Estimated by a model fitted to DFT

## NbP(103) (I4$_{1}$md)/Ti$_{5}$Si$_{3}$(10$\bar{1}$0) (P6$_{3}$/mcm)
ML-r²SCAN+rVV10 results
ideal work of separation: 3.8 J/m²

## Pm-3m YbIn(110) on P63mc AlN(11-20)
ML-r²SCAN+rVV10 results
remark: this method failed a lab check: work of separation
ideal work of separation: 1.4 J/m²

## Pd$_{3}$Te$_{2}$(110) (Cmcm)/Ga(111) (Cmce)
ML-r²SCAN+rVV10 results
ideal work of separation: 2 J/m²

## InBi(102) (P4/nmm)/Cu$_{3}$Al(100) (Pmmn)
ML-r²SCAN+rVV10 results
ideal work of separation: 1.2 J/m²

## Ca$_{3}$BN$_{3}$(110) (P4/mmm)/As$_{2}$Te$_{3}$(100) (C2/m)
ML-r²SCAN+rVV10 results
ideal work of separation: 0.5 J/m²

## Immm CsS(011) on I-42d CdSnAs2(110)
ML-r²SCAN+rVV10 results
ideal work of separation: 0.4 J/m²

## Ag(001) on Al2SiO5(001) (andalusite structure)
ML-r²SCAN+rVV10 results
remark: this method failed a lab check: a work of adhesion's change between two substrates
ideal work of separation: 0.7 J/m²

## Pm-3m Sr3SnO(100) on Fm-3m HoS(100)
ML-r²SCAN+rVV10 results
ideal work of separation: 1 J/m²

## CeO$_{2}$(110) (Fm$\bar{3}$m)/BeSe(110) (F$\bar{4}$3m)
ML-r²SCAN+rVV10 results
ideal work of separation: 1.7 J/m²

## MoP(10$\bar{1}$0) (P$\bar{6}$m2)/WC(10$\bar{1}$0) (P$\bar{6}$m2)
ML-r²SCAN+rVV10 results
ideal work of separation: 2.5 J/m²

## Ga(010)–WB(110) interface
ML-r²SCAN+rVV10 results
remark: this method has passed no lab check, and failed one on pairs that react
ideal work of separation: 2.4 J/m²

## Cs$_{2}$PbCl$_{6}$(100) (Fm$\bar{3}$m)/Cu$_{3}$VS$_{4}$(100) (P$\bar{4}$3m)
ML-r²SCAN+rVV10 results
ideal work of separation: 0.5 J/m²

## CaSnO$_{3}$(10$\bar{1}$4) (R$\bar{3}$)/BaO(100) (Fm$\bar{3}$m)
ML-r²SCAN+rVV10 results
ideal work of separation: 0.9 J/m²

## Li(110) on V-ended V3Si(001) (A15 structure)
ML-r²SCAN+rVV10 results
remark: this method has passed no lab check, and failed one on pairs that react
ideal work of separation: 2 J/m²

## Li(110) on TiB(101) (FeB structure)
ML-r²SCAN+rVV10 results
remark: this method has passed no lab check, and failed one on pairs that react
ideal work of separation: 2.5 J/m²

## Al(100) (Fm$\bar{3}$m)/VP(10$\bar{1}$0) (P6$_{3}$/mmc)
ML-r²SCAN+rVV10 results
ideal work of separation: 2.1 J/m²

## Sr(001)–IrSi(011) interface
ML-r²SCAN+rVV10 results
remark: this method has passed no lab check, and failed one on pairs that react
ideal work of separation: 2.2 J/m²

## Fm-3m NaI(100) on P6222 CrSi2(10-10)
ML-r²SCAN+rVV10 results
ideal work of separation: 0.7 J/m²

## SrPd$_{5}$(0001) (P6/mmm)/TaIr$_{3}$(111) (Pm$\bar{3}$m)
ML-r²SCAN+rVV10 results
ideal work of separation: 4.5 J/m²

## Cu$_{3}$Au(111)–ZrSi(111) interface
ML-r²SCAN+rVV10 results
remark: this method has passed no lab check, and failed one on pairs that react
ideal work of separation: 2.7 J/m²

## BaSnO$_{3}$(100) (Pm$\bar{3}$m)/KYS$_{2}$(0001) (R$\bar{3}$m)
ML-r²SCAN+rVV10 results
ideal work of separation: 0.7 J/m²

## Ni$_{3}$Se$_{2}$(10$\bar{1}$1) (R32)/RuSb$_{2}$(101) (Pnnm)
ML-r²SCAN+rVV10 results
remark: this method failed a lab check: work of separation
ideal work of separation: 1.2 J/m²

## Pm-3m TaIr3(100) on Fm-3m ZrN(100)
ML-r²SCAN+rVV10 results
ideal work of separation: 3.6 J/m²

## Pd(111) (Fm$\bar{3}$m)/Al(100) (Fm$\bar{3}$m)
ML-r²SCAN+rVV10 results
ideal work of separation: 4.7 J/m²